- Ca$_{2}$AgAu$_{4}$Zn$_{3}$ (space group P$\bar{4}$m2): ML-DFT-r2SCAN plasma frequency 5.42 eV
- Ga$_{0.4375}$Al$_{0.5625}$P/Ge heterojunction grown on AlP(001): ML-HSE06 + SOC (remark: this method failed a lab check) hole barrier from the first layer into the second -1.65 eV
- VRh on Si(110), with segregated Te: ML-DFT-r2SCAN interface energy -0.18 J/m²
- RhSbS$_{3}$ (space group R$\bar{3}$): ML-r2SCAN+rVV10 shear modulus 20.6 GPa
- Al$_{0.0625}$Ga$_{0.9375}$P$_{0.625}$Sb$_{0.375}$/Ge heterojunction grown on InAs(001): ML-HSE06 + SOC (remark: this method failed a lab check) electron barrier from the first layer into the second -0.43 eV
- BaSrTiS$_{4}$ (space group P2$_{1}$/m), S vacancy: ML-r2SCAN+rVV10 with HSE06 band edges (remark: further charges may be stable) transition level above valence band (+1/0) 2.63 eV
- Rh3Ni on amorphous ZrO2: ML-DFT-r2SCAN (remark: a learned potential made the glass; this method failed a lab check) effective work function 4.71 eV
- K$_{5}$Hg$_{5}$Ge$_{2}$Br$_{19}$ (space group Amm2): ML-r2SCAN+rVV10 hole mass 2.34 m_e
- P42/ncm AuBr(001) on I-4 Cu2ZnSnS4(001): ML-r2SCAN+rVV10 with HSE06 band edges valence offset (film less substrate) -0.77 eV
- P213 PtAl(110) on Fm-3m LiF(100): ML-r2SCAN+rVV10 with HSE06 band edges (remark: this method failed a lab check) electron barrier 4.91 eV
- KCuZnTiS$_{4}$ (100) surface (space group Ama2): ML-r2SCAN+rVV10 ionization potential 4.53 eV
- Sr$_{16}$Ge$_{3}$As$_{2}$Te$_{7}$ (100) surface (space group P1): ML-DFT-r2SCAN surface energy 0.55 J/m²
- hexagonal BaAg$_{5}$ (10$\bar{1}$0) on tetragonal PtS (110): ML-r2SCAN+rVV10 (remark: this method failed a lab check) work of separation 1.95 J/m²
- amorphous 56.2Al$_{2}$O$_{3}$–29.7GeO$_{2}$–14.1SrO (mol%): ML-r2SCAN with HSE06's shift (remark: a learned potential made the glass; this method failed a lab check) predicted Tauc gap 4.89 eV
- Sc$_{2}$Sr$_{2}$PtLaZn$_{2}$ (space group P$\bar{4}$m2): ML-DFT-r2SCAN plasma frequency 2.84 eV
- V$_{4}$As$_{3}$/GaN (0001) Schottky contact: ML-r2SCAN with HSE06 band edges (remark: this method failed a lab check) electron barrier 0.76 eV